Ga3AlN4 (space group Cm), Pd on Al's site / an ML model of the study of a defect (r2SCAN, against HSE06's band edges) (remark: further charges may be stable) / defect formation energy for a midgap Fermi level, minimized over the allowed atomic chemical potentials: 6.4 eV
K2TlI3 (space group Immm) / ML-r2SCAN+rVV10 / electron effective mass m*: 0.5 m0
K3TaTe4 (space group Pnma) / ML-r2SCAN+rVV10 / hole effective mass m_p*: 1.3 m0
amorphous 70.2SiO2·9.4Ta2O5·7.6Sc2O3·12.9TiO2 / ML-hybrid DFT (HSE06) (remark: a learned potential made the glass) / estimated E_g including tail states: 4.8 eV